Estimates, from a fitted model

For each compound: ML-estimated shear modulus G [GPa]; ML-estimated energy of formation [eV per atom]; ML-estimated bulk modulus [gigapascals]; ML-estimated thermal conductivity λ [W m⁻¹ K⁻¹]; ML-estimated melting temperature T_m [K]
Ba<sub>2</sub>O: 6.1 -1.90 15.9 5.4 1200
Mg<sub>14</sub>Si<sub>5</sub>S<sub>24</sub>: 33.0 -1.43 60 2.6 1500
Ca<sub>0.98</sub>Sr<sub>0.02</sub>CO<sub>3</sub>: 34.0 -2.53 70 1.9 1300
Au<sub>2</sub>CCd: 32.1 0.35 110 20 970
YGaPb2O7: 62 -1.90 156 2.2 1500
Hf<sub>0.9</sub>Ta<sub>0.1</sub>C<sub>0.94</sub>: 197 -1.08 249 29 4000
CaKF3 (Pm-3m): 28.3 -3.73 50 4.4 1400
GaTe0.7Se0.3: 16.9 -0.62 34.7 5.8 1100
WSe<sub>1.8</sub>S<sub>0.2</sub>: 38.4 -0.65 54 22 1600
Tl<sub>0.25</sub>Pb<sub>0.75</sub>: 9.2 -0.06 37.5 19 590
Rb3CoBr5: 6.5 -1.62 13.7 0.75 770
SrFeMo: 26.4 0.19 62 7.3 1200
CeTc<sub>3</sub>Bi<sub>9</sub>O<sub>26</sub>: 28.2 -1.55 53 1.3 1100
GaSb<sub>0.19</sub>P<sub>0.81</sub>: 49.2 -0.43 80 15 1400
Zn<sub>2</sub>Ni: 45.4 -0.24 118 79 1000
Si<sub>2</sub>Ni<sub>6</sub>Ga (P-62m, no. 189): 70 -0.48 185 25 1400
Pd<sub>0.2</sub>Co<sub>0.8</sub>: 78 -0.01 186 90 1600
BaCu<sub>3</sub>Ru<sub>4</sub>O<sub>12</sub>: 76 -1.29 218 5.3 1500
Ni0.85Co0.15 (Fm-3m): 86 -0.03 187 140 1700
Tb0.96Sm0.04: 21.9 -0.06 39.7 6.9 1500
Ti3Si0.34Ge0.66C2: 133 -0.90 176 33 2500
CrAl<sub>1.95</sub>Si<sub>0.05</sub>: 65 -0.18 113 7.8 1500
Rh<sub>0.85</sub>Hg<sub>0.15</sub>: 113 0.05 226 75 1800
CrC<sub>2</sub>: 117 0.20 216 29 1900
lanthanum monoxide: 66 -3.13 129 43 2700
CaAl<sub>2</sub>CrPSe<sub>7</sub>: 17.4 -0.95 34.2 0.9 1200
Mg<sub>1.25</sub>Pd<sub>0.75</sub>Si<sub>0.49</sub>Sn<sub>0.5</sub>Bi<sub>0.01</sub>: 40.5 -0.51 81 20 1200
Y<sub>2</sub>Cr<sub>0.3</sub>Ga<sub>0.7</sub>SbO<sub>7</sub>: 88 -2.90 189 2.2 2000
SnAg: 20.5 -0.01 62 55 630
C<sub>0.6</sub>Si<sub>0.4</sub>O<sub>2</sub>: 20.5 -2.11 24.5 5.5 700
Ta<sub>4</sub>RhN<sub>3</sub>: 141 -0.98 320 16 2400
Sr2NaMgF7: 34.2 -3.91 68 2.0 1300